Surrogate-model predictions

We ran surrogate DFT-HSE06 on the Na_Hf–Ca_Zr center in ordered Hf0.5Zr0.5O2 in Pc (alloy with ordered site occupancy) and found that its binding energy (positive if they attract) (Ca_Zr(0) + Na_Hf(0) → Ca_Zr–Na_Hf(0)) is 1.06 eV.
When the F_O–Ba_Ge center in rutile germanium dioxide in P4_2/mnm is calculated with estimated DFT-HSE06, the binding energy (positive if they attract) (Ba_Ge(+1) + F_O(+1) → Ba_Ge–F_O(+2)) is 0.78 eV.
When the Ti_Al–Ba_Al center in AlN (aluminum nitride) is calculated with estimated DFT-HSE06, the binding energy (positive if they attract) (Fermi level at mid-gap) is 0.94 eV.
When the K_i–Zr_Hf center in HfO2 (hafnium oxide) in Pca2_1 is calculated with ML-DFT-HSE06, the binding energy (positive if they attract) (Zr_Hf(-1) + K_i(+1) → Zr_Hf–K_i(0)) is 0.41 eV.
We ran ML-estimated DFT-HSE06 on the Sn_Ga–Sb_Ga center in GaAs (gallium arsenide) and found that its binding energy (positive if they attract) (between neutral defects) is -0.35 eV.
We ran estimated DFT-HSE06 on the Sc_Zn–As_In center in InGaZnO4 (IGZO) in P2/m (alloy with ordered site occupancy) and found that its binding energy (positive if they attract) (Fermi level at mid-gap) is -0.41 eV.
We ran ML-estimated DFT-HSE06 on the Y_Al–K_Al center in theta-alumina and found that its binding energy (positive if they attract) (K_Al(-1) + Y_Al(0) → K_Al–Y_Al(-1)) is 0.33 eV.
When Hf on Ga's site next to Ta on Ga's site in beta-Ga2O3 in C2/m is calculated with estimated DFT-HSE06, the binding energy (positive if they attract) (Hf_Ga(+1) + Ta_Ga(0) → Hf_Ga–Ta_Ga(+1)) is 0.17 eV.
When the Ge_In–F_P center in InP (indium phosphide) is calculated with ML-DFT-HSE06, the binding energy (positive if they attract) (F_P(+1) + Ge_In(+1) → F_P–Ge_In(+2)) is 0.13 eV.
When the Na_La–Be_La center in hexagonal lanthanum oxide in P-3m1 is calculated with surrogate DFT-HSE06, the binding energy (positive if they attract) (Fermi level at the conduction band's bottom) is -0.47 eV.
When the O_i–Ni_i center in α-calcium fluoride is calculated with ML-estimated DFT-HSE06, the binding energy (positive if they attract) (Ni_i(+1) + O_i(-1) → Ni_i–O_i(0)) is 1.55 eV.
We ran ML-predicted DFT-HSE06 on the Li_i–Si_Ga center in GaP (gallium phosphide) and found that its binding energy (positive if they attract) (Si_Ga(+1) + Li_i(+1) + 2 e⁻ → Si_Ga–Li_i(0)) is -0.18 eV.